Within ML-HSE06 hybrid DFT, MgMnSc2O6 in P21/c is found to have a predicted band gap of 4.14 eV.
BeGaBO4 in I212121 was studied in ML-HSE06 hybrid DFT, where its predicted band gap equals 6.28 eV.
Within ML-HSE06 hybrid DFT, La2V2O7Cl2 in C2/m is found to have a predicted band gap of 3.96 eV.
Within ML-HSE06 hybrid DFT, ZnPd4S8 in R-3m is found to have a predicted band gap of 0.00 eV.
Within ML-HSE06 hybrid DFT, Bi12Ga11AuO48 in Cmmm is found to have a predicted band gap of 0.75 eV.
C11H9BrO4 in P21 was studied in ML-HSE06 hybrid DFT, where its predicted band gap equals 3.98 eV.
KMo2SbO8 in P-1 was studied in ML-HSE06 hybrid DFT, where its predicted band gap equals 3.64 eV.
C9H17AsO3 in P21 was studied in ML-HSE06 hybrid DFT, where its predicted band gap equals 6.06 eV.
Within ML-G0W0 with spin-orbit coupling, SrGa2GeTe6 in P1 is found to have a predicted band gap of 1.64 eV.
Within ML-HSE06 hybrid DFT, LaY2InSb4 in P2/m is found to have a predicted band gap of 0.00 eV.
Within ML-HSE06 hybrid DFT, PbTi2FeO6 in Amm2 is found to have a predicted band gap of 2.38 eV.
Li2Cd2S3 in R-3 was studied in ML-HSE06 hybrid DFT, where its predicted band gap equals 2.86 eV.
Within ML-HSE06 hybrid DFT, CdZn2V2O8 in P-3 is found to have a predicted band gap of 4.67 eV.
C19H13FB2 in P-1 was studied in ML-HSE06 hybrid DFT, where its predicted band gap equals 3.05 eV.
Within ML-HSE06+D3, ZrNbF6 in Cmce is found to have a predicted band gap of 2.08 eV.
Within ML-HSE06 hybrid DFT, Bi2HfF11 in Ibam is found to have a predicted band gap of 0.00 eV.